Surrogate-model predictions for materials that may not exist (not simulated directly).

crystal & space group & system & theory & remark & result \\
\hline
tetragonal Al10MgTe20Zn4 & I-4 & - & ML-HSE06 & - & estimated bandgap 2.5 eV \\
S0.55Pd0.32Ag0.13 glass & - & - & ML-r2SCAN+rVV10 & a learned potential made the glass & tensile modulus 46 GPa \\
tetragonal Fe2O5Zr & P-4 & - & ML-r2SCAN+rVV10 & - & estimated bandgap 1.3 eV \\
trigonal BaGeLi2S4 & P3121 & - & ML-r2SCAN & without LO-TO splitting & top zone-centre optical mode 429 cm⁻¹ \\
amorphous Zn56Sn23Sb21 oxide & - & - & ML-r2SCAN+rVV10 & a learned potential made the glass & formation energy -1.6 eV/atom \\
Te0.92In0.08 glass & - & - & ML-r2SCAN+rVV10 & a learned potential made the glass & tensile modulus 20 GPa \\
amorphous In59Se27Si7Te7 & - & - & ML-r2SCAN with HSE06's shift & a learned potential made the glass; this method failed a lab check & estimated Tauc gap 0.4 eV \\
monoclinic At3Ir7MoSb7Te28 & P21 & - & ML-r2SCAN+rVV10 & - & estimated bandgap 0.1 eV \\
Bi3(TeO6)(BO3) & P63 & - & ML-r2SCAN & - & effective hole mass 1.7 m_e \\
orthorhombic Cu2O2Pr & Pnma & (001)-oriented surface & ML-r2SCAN & 4f levels left out & valence band maximum below the vacuum level 4.1 eV \\
hexagonal ScSe3Zr & P-6c2 & - & ML-r2SCAN & - & electron-phonon resistivity at 300 K 84 μΩ·cm \\
trigonal Cl8CrLi5 & P-3m1 & - & ML-r2SCAN+U+rVV10 & - & conduction-band effective mass 9 m_e \\
orthorhombic CaCuLuSSe2 & Cmcm & - & ML-r2SCAN & - & compression modulus 61 GPa \\
tetragonal GaN4PZn2 & I-4 & iridium-on-zinc substitution (IrZn) & ML-HSE06 & further charges may be stable & transition level ε(1−/0) measured from the VBM 3.0 eV \\
orthorhombic GeO8SrV2 & P21212 & - & ML-r2SCAN & - & ΔHf -2.6 eV/atom \\
amorphous SiO2/HfO2 stack with an oxide layer whose cations are 75% cesium and 25% cerium & - & - & ML-r2SCAN & a learned potential made the glass; this method failed a lab check; the HfO2 is largely crystalline & Vt shift -1.64 V \\